# Neural-network predictions for known or invented materials

With ML-r2SCAN, we obtain for Ca5Ge3 on AlGaN2(10-10) an interface energy per unit area of 0.86 J/m2.
With ML-r2SCAN, we obtain for an amorphous SiO2/HfO2 gate stack with 75% Nd–25% Eu oxide dipole layer (remark: a learned potential made the glass; this method failed a lab check; the HfO2 is largely crystalline) a change in threshold voltage of -0.544 V.
Calculations on a-Si0.58Mg0.29Al0.13Ox with an ML model of a learned potential yield a density ρ of 2.48 g/cm^3.
With ML-r²SCAN+rVV10 with HSE06 band edges, we obtain for arsenic telluride (100) contacted by Ru5Si3(010) (remark: this method failed a lab check) an electron Schottky barrier of 0.26 eV.
Calculations on trigonal La4Ti3O12 (P31c) with ML-r2SCAN yield a shear modulus of 67 GPa.
Calculations on the In0.6875Ga0.3125As0.3125P0.6875/CdSe0.5S0.5 heterojunction, pseudomorphic on GaAs(001) with ML-HSE06 + spin-orbit coupling (remark: this method failed a lab check) yield a conduction-band offset (CdS0.5Se0.5 minus In0.6875Ga0.3125As0.3125P0.6875) of -0.39 eV.
Calculations on monoclinic Sc3Ge2SbTe8 (C2/m) with ML-r²SCAN+rVV10 (remark: without LO-TO splitting) yield a highest-frequency Γ mode without LO–TO splitting of 239 cm-1.
Calculations on NaAg2H3I6 (C2) with ML-r²SCANh yield a static dielectric constant ε0 of 9.1.
Calculations on a rhombohedral Ca6Zr7Tc(BiO3)14(21-31) slab (R-3) with an ML model of the study of adsorption in HSE06 (starting from r²SCAN's structures) yield a HSE06 adsorption energy of H2O of -0.75 eV.
With ML-r2SCAN, we obtain for hexagonal MgZr3N4 (P6_3/mmc) (remark: without LO-TO splitting) a highest-frequency Γ mode without LO–TO splitting of 628 cm-1.
Calculations on an Ag-on-Zn antisite in tetragonal AgZn2GaS4 (I-42m) with ML-r²SCAN with HSE06 band edges (remark: further charges may be stable) yield an acceptor ionization energy (0/-) of 0.69 eV.
Calculations on amorphous aluminum scandium oxynitride (Al0.86Sc0.14O1.054N0.297) with ML-r2SCAN (remark: a learned potential made the glass) yield an estimated Eg including tail states of 3.24 eV.
Calculations on Y2ScAlO6 (P21/c) with ML-r2SCAN (remark: without LO-TO splitting) yield a highest-frequency Γ mode without LO–TO splitting of 694 cm-1.
With ML-r²SCAN+rVV10, we obtain for amorphous Ag16Si8Te76 (remark: a learned potential made the glass) a formation energy of 0.06 eV per atom.
With ML-r2SCAN, we obtain for orthorhombic Mg3PdZn (Cmcm) a shear modulus of 32.5 GPa.
Calculations on a monoclinic Pd6AuIn(112) slab (C2/m) with ML-r2SCAN yield a surface energy σ of 1.35 J/m2.
Calculations on c-BN(001) contacted by palladium diarsenide with ML-r²SCAN with HSE06 band edges (remark: this method failed a lab check) yield an electron Schottky barrier of 3.28 eV.
Calculations on a trigonal Zr2TiMnCo2(10-10) slab (P31m) with ML-r2SCAN yield a surface energy σ of 2.10 J/m2.
With ML-r²SCAN+rVV10, we obtain for amorphous SiC:H (59 at.% Si, 18 at.% C and 23 at.% H, density 2.279 g/cm³) (remark: a learned potential made the glass) a formation energy of 0.18 eV per atom.
Calculations on amorphous La58Al42 oxynitride with 10% N with ML-r2SCAN (remark: a learned potential made the glass) yield an ε(0) of 19.5.
Calculations on a-Te0.61Se0.27Ge0.12 with an ML model of a learned potential yield a density ρ of 5.13 g/cm^3.
With ML-r²SCAN+rVV10 with HSE06 band edges, we obtain for the zinc(0001)/single-layer α-In2Se3 (tetrahedral indium down) junction (remark: this method failed a lab check) an electron Schottky barrier of 0.24 eV.
With ML-r²SCAN+rVV10, we obtain for a-Ga0.62Ti0.38Ox (remark: a learned potential made the glass) an elastic modulus of 112 GPa.
Calculations on Fd-3m ZnGa2O4(100) on Fm-3m Li2S(110), fit 3 with ML-r²SCAN+rVV10 with HSE06 band edges yield a valence-band offset (ZnGa2O4 minus Li2S) of -2.00 eV.